1. hexagonal Mo2Ge2C (P6_3/mmc): ML-r2SCAN interband part of Im ε(ω) at a photon energy of 0.5 eV 33.1
2. tetragonal ScNi12Sb3 (P4/mmm): ML-r2SCAN DOS at EF 0.63 per eV per atom
3. monoclinic VCaO3F (P2_1/m), 300 K: ML-r2SCAN coherence contribution to lattice thermal conductivity in percent 24.0
4. hexagonal LuF3B2 (P6/mmm): ML-r2SCAN elastic anisotropy (universal index) 4.2